A fitted model's guesses (not first-principles results)

When a-Al2O3 with a largely disordered RuY overlayer is calculated with ML-r2SCAN (remark: a learned potential made the glass), the ideal work of separation with unrelaxed surfaces is 4.0 J m⁻².